Estimates, from a fitted model

For each compound: ML-estimated mean atomic volume [Å³]; ML-estimated thermal conductivity κ [W/(m K)]; ML-estimated Debye temperature θ_D [K]
Dy₂NaRbSe₄: 28, 1.9, 226
Cl₁₁Mn₄ (P2₁/c, #14): 23, 1.5, 208
Br₅Cs₃Ni: 39, 0.53, 114
TmCuMo₀.₁W₁.₉O₈: 12.1, 2.0, 340
Ca7Br6N: 27, 5.6, 241
BiCl₆K₃: 30, 0.59, 172
Ge₃HgN₃RbS₃: 20, 1.6, 237
CuS₂Sr: 21, 1.5, 295